Rough figures, taken from calculations and perturbed at random

compound	symmetry	case	theory	remark	result
Al2O3	-	substitutional Zn on the Al sublattice diffusing with a Al vacancy with charge -4, corundum	approximate HSE06	The guest and the vacancy have formal charges of one sign, so they may repel, and be kept together only by the definition	diffusion barrier (along [1 2 -1]) 2.6 eV
wurtzite AlN	P63mc	B on the Al sublattice directly beside the N interstitial	approximate HSE06	-	binding energy of the pair in charge state 0 1.57 eV
monoclinic HfO2	P21/c	Ti_Hf-V_Hf pair	approximate HSE06	the host may rearrange around Ti_Hf–v_Hf(0); Ti_Hf–v_Hf can rearrange into a lower defect; v_Hf(+1) can rearrange into a lower defect; the host may rearrange around v_Hf(+1); a lower state of v_Hf(+1) may be missing	binding energy at E_F = the host's own trapped hole's level -0.88 eV
4H-SiC	P63mc	Be on the Si sublattice adjacent to interstitial H	approximate HSE06	-	energy lowering upon pairing, Be_Si(-1) + H_i(+1) → Be_Si–H_i(0) 1.96 eV
Hf0.5Zr0.5O2 in hafnia's polar orthorhombic form, with Hf and Zr in alternate (001) planes	-	O monovacancy next to a single H interstitial	approximate HSE06	-	energy lowering upon pairing, v_O(-1) + H_i(-1) → v_O–H_i(-2) 1.07 eV